Calculated results with some random noise added

monoclinic ZrO2 (P21/c), Sc_Zr-F_i complex by approximate HSE06 (remark: Sc_Zr–F_i(0) can rearrange into a lower defect; the host may rearrange around Sc_Zr–F_i(0); Sc_Zr–F_i can rearrange into a lower defect) => 0/-2 level, VBM-referenced 1.48 eV
m-HfO2, Ba_Hf-Li_i complex by approximate HSE06 (remark: the host may rearrange around Ba_Hf–Li_i(+1)) => thermodynamic +1/-1 level above the valence band 1.21 eV